Learned estimates of DFT results for real and hypothetical materials:

Na2Sr3Si8 [No. 26] by ML-r²SCAN => E_form -0.27 eV per atom
YIn(VO4)2 [I-4m2] by ML-r2SCAN+rVV10 => E_form -2.80 eV per atom